Estimated by a model fitted to DFT

face-centered cubic platinum(100) covered by 1T-PtTe₂(0001) by surrogate r²SCAN+rVV10 → work of separation 2.27 J m-2
tetragonal Ca₄Sb₂O(001) covered by tetragonal Mn₂Au(103) by surrogate r²SCAN+rVV10 (remark: this method failed a lab check: work of separation) → work of separation 1.03 J m-2
cubic iron rhodium (100) covered by tetragonal Zr₉S₂(001) by surrogate r²SCAN+rVV10 → work of separation 3.69 J m-2
cubic silicon(100) covered by cubic rubidium sulfide (111) by surrogate r²SCAN+rVV10 → work of separation 0.63 J m-2
Pm-3m TmIn3(110) on Pa-3 MgSe2(110) by surrogate r²SCAN+rVV10 (remark: this method failed a lab check: work of separation) → work of separation 1.97 J m-2
tetragonal Ti₅Te₄(110) covered by cubic HoTl(100) by surrogate r²SCAN+rVV10 → work of separation 1.75 J m-2
P42/mnm TaO2(100) on Pm-3m ScRh3(111) by surrogate r²SCAN+rVV10 → work of separation 2.77 J m-2
cubic tin telluride (110) covered by tetragonal palladium sulfide (101) by surrogate r²SCAN+rVV10 → work of separation 1.06 J m-2
L21 Co₂MnGe(110) covered by monoclinic Ti₈Se₃(001) by surrogate r²SCAN+rVV10 → work of separation 3.36 J m-2
CsCl-type TiRe(110) covered by pyrochlore bismuth ruthenate (110) by surrogate r²SCAN+rVV10 → work of separation 4.17 J m-2
cubic HfPdSn(100) covered by fcc copper(111) by surrogate r²SCAN+rVV10 (remark: this method failed a lab check: work of separation) → work of separation 2.55 J m-2
cubic FeCo(110) covered by hexagonal ruthenium(0001) by surrogate r²SCAN+rVV10 → work of separation 5.26 J m-2
fcc copper(110) covered by cubic MgAg(100) by surrogate r²SCAN+rVV10 → work of separation 2.35 J m-2
R-3m PdCoO2(0001) on P6/mmm ScB2(0001) by surrogate r²SCAN+rVV10 → work of separation 6.9 J m-2
orthorhombic lanthanum yttrium oxide (110) covered by hexagonal Pt₂B(0001) by surrogate r²SCAN+rVV10 (remark: this method failed a lab check: work of separation) → work of separation 1.58 J m-2
cuprite cuprous oxide (111) covered by orthorhombic silver sulfate (001) by surrogate r²SCAN+rVV10 → work of separation 1.41 J m-2
rhombohedral NaInS₂(10-14) covered by tetragonal barium tritelluride (001) by surrogate r²SCAN+rVV10 → work of separation 0.25 J m-2
Im-3m Mo(110) on P-3m1 BaMg2As2(0001) by surrogate r²SCAN+rVV10 (remark: this method failed a lab check: work of separation) → work of separation 1.69 J m-2
Fm-3m Rh(100) on P6/mmm NbB2(10-11) by surrogate r²SCAN+rVV10 → work of separation 4.49 J m-2
body-centered cubic niobium(111) covered by fcc copper(111) by surrogate r²SCAN+rVV10 → work of separation 3.27 J m-2
niobium disilicide (11−21)–platinum(001) interface by surrogate r²SCAN+rVV10 (remark: this method has passed no lab check, and failed one on pairs that react) → work of separation 4.8 J m-2
hcp erbium(10-10) covered by hexagonal close-packed osmium(0001) by surrogate r²SCAN+rVV10 → work of separation 4.27 J m-2
cubic lithium bromide (100) covered by rhombohedral Ba₃Nb₂O₈(01-12) by surrogate r²SCAN+rVV10 → work of separation 0.59 J m-2
P4/nmm Bi2OS2(001) on P-4m2 InGaAs2(001) [zincblende (100)] by surrogate r²SCAN+rVV10 → work of separation 0.58 J m-2